Estimated by a model fitted to DFT

Mo (100)/NiB (010) by ML-predicted r²SCAN+rVV10 → work per unit area to separate the interface into two free surfaces 3.84 J/m2
Ti2N (110)/CdBr2 (0001) by ML-predicted r²SCAN+rVV10 (remark: this method failed a lab check: work of separation) → work per unit area to separate the interface into two free surfaces 1.48 J/m2